Estimates, from a fitted model

For each compound: ML-estimated bandgap [electronvolts]; ML-estimated linear thermal expansion coefficient [ppm/K]; ML-estimated bulk modulus [GPa]; ML-estimated formation enthalpy [eV per atom]; ML-estimated volume per atom [Å³]
BeNiF₄ | 5.74, 12.8, 67, -2.8, 10.73
AlBi₂S₄Br | 1.54, 15.7, 38, -0.73, 24.1
RbAuTe₅ | 0.81, 24.9, 19, -0.29, 35.1
GdMgO₂ | 1.65, 11.0, 140, -3.1, 12.26
Dy₃Tb₀.₁Ga₀.₉S₆ | 2.74, 11.0, 78, -2.0, 22.3
Al₀.₁Au₀.₉Br₇Pb₂ | 1.70, 28.9, 15, -0.71, 32.8
BiS₀.₆O₀.₄ | 0.67, 16.1, 61, -0.62, 22.7
Lu3Zr2B3Se13 | 1.34, 10.0, 52, -1.2, 22.4
Ag₃.₉₁Ba₆Sn₃.₀₉S₁₆ | 2.22, 13.7, 46, -1.3, 25.6
CaHfLi2O4 | 5.98, 14.1, 100, -3.1, 11.36
In₀.₃₁Ga₀.₆₉As | 1.02, 6.2, 68, -0.37, 24.1
LiAlSi1.9Ti0.1O6 | 4.88, 5.4, 130, -3.1, 9.91
Ba0.989Cu0.011Te | 3.28, 14.9, 33, -2.0, 42.0
La₀.₇Nd₀.₃ClO | 5.12, 15.8, 80, -3.5, 19.14
Co1.5Ni0.5Ti3O8 | 2.09, 9.3, 180, -2.7, 10.59
Ga₂Fe | 0.34, 17.6, 120, -0.16, 13.72
Gd₂Ca₂GeO₇ | 5.48, 9.1, 130, -3.3, 13.67
Li0.2Zn0.8Ga0.88Ge1.12N3 | 3.16, 5.2, 170, -0.49, 11.59
Li₄.₇₂Sc₀.₂₈TeO₆ | 4.58, 20.3, 90, -2.1, 9.24
CoO₆SbSr₂ | 2.13, 10.1, 150, -2.4, 12.24
Na₂MgGe₂S₆ | 2.98, 15.2, 28, -1.0, 23.0
Si₀.₂Ge₀.₈Hg₄Se₆ | 1.01, 9.8, 40, -0.26, 26.5
Rb0.04Cs0.96PbI3 | 1.86, 33.1, 12, -1.1, 45.9
FeI₃Rb | 2.38, 29.8, 14, -0.9, 37.1